Estimates for ideal, clean interfaces

Crystal; Functional; Remark; W_sep [J m⁻²]
tantalum arsenide (103) on a germanium difluoride (100) substrate; ML-predicted r²SCAN+rVV10; this method failed a lab check: work of separation; 0.69
Fm-3m Co(111) on P63/mmc PdTe(0001); ML-predicted r²SCAN+rVV10; -; 2.41
C2/m Ni3Sn4(001) on P-3m1 HfSe2(0001); ML-predicted r²SCAN+rVV10; this method failed a lab check: work of separation; 0.55
strontium oxide (100) on a barium selenide (100) substrate; ML-predicted r²SCAN+rVV10; -; 0.44
MgAu(100) on a tantalum nitride (11-20) (P-62m) substrate; ML-predicted r²SCAN+rVV10; -; 2.45
iron platinum (101) on a SrPd5(11-21) substrate; ML-predicted r²SCAN+rVV10; -; 2.86
Fd-3m MgSc2S4(110) on Pnma GaO2H(100); ML-predicted r²SCAN+rVV10; -; 0.69
Zr5Al3C(0001) on a rhombohedral molybdenum disulfide (0001) substrate; ML-predicted r²SCAN+rVV10; this method failed a lab check: work of separation; 1.37
CuPd(110) on SrMoO4(001) (scheelite structure); ML-predicted r²SCAN+rVV10; this method failed a lab check: a work of adhesion's change between two substrates; 0.76
P42/nmc Nb4O5(201) on Imma Ca3GeO(110); ML-predicted r²SCAN+rVV10; this method failed a lab check: work of separation; 2.01
Pm(0001) on a tetragonal hafnium oxide (101) substrate; ML-predicted r²SCAN+rVV10; this method failed a lab check: work of separation; 1.9
copper dialuminide (110) on a PrHg(111) substrate; ML-predicted r²SCAN+rVV10; -; 2.25
rubidium hydride (110) on a zinc orthostannate (010) [spinel (110)] substrate; ML-predicted r²SCAN+rVV10; -; 1.63
TiGa3(001) on an InGaSb2(100) [zincblende (110)] substrate; ML-predicted r²SCAN+rVV10; this method failed a lab check: work of separation; 1.47
BaPdS2(110) on a Sb2TeSe2(0001) substrate; ML-predicted r²SCAN+rVV10; -; 0.35
ZrW2(111) on a niobium ditelluride (20-1) substrate; ML-predicted r²SCAN+rVV10; -; 2.43
hafnium dodecaboride (111) on a thallium antimony telluride (01-12) substrate; ML-predicted r²SCAN+rVV10; this method failed a lab check: work of separation; 1.03
dysprosium dihydride (110) on a HfSiS(001) substrate; ML-predicted r²SCAN+rVV10; -; 1
rhodium(100) on a SmRh(100) substrate; ML-predicted r²SCAN+rVV10; -; 4.6
platinum(100) on an indium(001) substrate; ML-predicted r²SCAN+rVV10; -; 3.78
Cmc21 Ca3Ti2O7(110) on Pna21 CdP2(100); ML-predicted r²SCAN+rVV10; -; 0.83
manganese(II) fluoride (100) on a trigonal silica(10-11) substrate; ML-predicted r²SCAN+rVV10; -; 1.76
Fd-3m LiZn(100) on Pnma Nb2C(201); ML-predicted r²SCAN+rVV10; -; 2.9
KPrS2(10-14) on a praseodymium oxytelluride (103) substrate; ML-predicted r²SCAN+rVV10; -; 0.91
ThRh3(111) on a Bi4Se3(0001) substrate; ML-predicted r²SCAN+rVV10; -; 1.97
CaAg(001) on a LaCu2(10-10) substrate; ML-predicted r²SCAN+rVV10; -; 2.14
BaAgP(0001) on a silver orthosilicate (101) substrate; ML-predicted r²SCAN+rVV10; -; 2.17
Zn(0001) on CoSi(110) (FeSi structure); ML-predicted r²SCAN+rVV10; this method has passed no lab check, and failed one on pairs that react; 1.8
manganese arsenide (10-10) on a Pd4Se(001) substrate; ML-predicted r²SCAN+rVV10; -; 2.54
nickel disilicide (110) on a molybdenum mononitride (10-10) substrate; ML-predicted r²SCAN+rVV10; -; 3
chromium aluminum carbide (10-10) on a lithium chloride (100) substrate; ML-predicted r²SCAN+rVV10; this method failed a lab check: work of separation; 0.24
titanium carbide (100) on a tantalum nitride (10-10) (P-6m2) substrate; ML-predicted r²SCAN+rVV10; -; 0.97